Calculated results with some random noise added

Q: What does approximate r²SCAN give for migration of the tantalum interstitial in rutile TiO2 (P42/mnm, no. 136) (q=+5) (remark: r2SCAN's barrier changed by -0.34 eV from the smaller supercell to the larger, so it may not be converged in the cell's size; In r2SCAN another form that isn't compact lies up to 0.2 eV below the one that the barrier counts from)?
A: The migration barrier (within the (0 0 1) plane) is 1.25 eV.

Task: estimate the approximate r²SCAN result for Cl migration by the interstitial mechanism in BN (F-43m) (zinc-blende, charge -1) (remark: The final single points moved r2SCAN's barrier by +0.13 eV, so it depends on the k-points, or on which electronic state a run finds; At the highest saddle the closed shell isn't the lowest electronic state; If the spin changes on the way, to 2 unpaired electrons, the barrier in r2SCAN in the smaller cell could be as low as 2.69 eV).
Answer: migration barrier (in all three dimensions) 3.19 eV

Task: estimate the approximate r²SCAN result for V_Rh-mediated Ti_Rh diffusion in Rh.
Answer: migration barrier (in all three dimensions) 1.53 eV

Task: estimate the approximate HSE06 result for Cl migration by the vacancy mechanism in Al2O3 (C2/m) (θ-phase, on O's site, paired with a vacancy of O, charge +3).
Answer: migration barrier (along [0 1 0]) 2.61 eV

Task: estimate the approximate r²SCAN result for vacancy-mediated vanadium diffusion on the zirconium sublattice in rock-salt ZrN (Fm-3m, no. 225) (remark: The lowest form has the vacancy as far from the guest as the definition allows, so they may repel, and be kept together only by the definition).
Answer: migration barrier (in all three dimensions) 3.87 eV

Q: What does approximate HSE06 give for migration of the molybdenum interstitial in wurtzite BeO (P63mc, no. 186) (q=+2, unpaired electrons: 2)?
A: The migration barrier (within the (0 0 1) plane) is 2.03 eV.

Task: estimate the approximate r²SCAN result for V_Cd-mediated Zn_Cd diffusion in CdTe (q=-2).
Answer: migration barrier (in all three dimensions) 1.42 eV

Q: What does approximate HSE06 give for migration of the copper interstitial in β-Ga2O3 (C2/m, no. 12) (q=+1)?
A: The migration barrier (along [0 1 0]) is 0.3 eV.

Q: What does approximate r²SCAN give for V_Zn-mediated Be_Zn diffusion in ZnSe (q=-2)?
A: The migration barrier (in all three dimensions) is 2.04 eV.

Q: What does approximate r²SCAN give for Si migration by the interstitial mechanism in YF3 (Pnma) (orthorhombic, charge 0)?
A: The migration barrier (along [0 1 0]) is 0.62 eV.

Q: What does approximate r²SCAN give for migration of the boron interstitial in ordered crystalline InGaZnO4 (P2/m, no. 10) (q=+3)?
A: The migration barrier (along [0 1 0]) is 1.47 eV.

Q: What does approximate HSE06 give for Cl migration by the vacancy mechanism in Y2O3 (Ia-3) (bixbyite, on O's site, paired with a vacancy of O, charge +3)?
A: The migration barrier (in all three dimensions) is 1.55 eV.